Machine-learning estimates, not calculations

ML-predicted HSE06 predicts that a nickel–molybdenum defect pair (Ni_i–Mo_Hf) in monoclinic HfO2 [P21/c] (remark: shallow levels aren't counted) has a transition level below conduction band (+3/+2) of 3.54 eV.